ML estimates (not first-principles results).

When Pt4SrSi4 (space group I422, tetragonal) is calculated with ML-r²SCAN, the shear modulus is 47.4 GPa. We ran ML-r²SCAN on ZrY15Si8Ge8 (space group C2/m, monoclinic) and found that its shear modulus is 58 GPa. We ran ML-r²SCAN+rVV10 on Pa3K2CsBr18 (space group R3, rhombohedral) and found that its shear modulus is 4.90 GPa. We ran ML-r²SCAN on Y2Hf2Sc5Ag13 (space group P-31m) and found that its shear modulus is 28.8 GPa.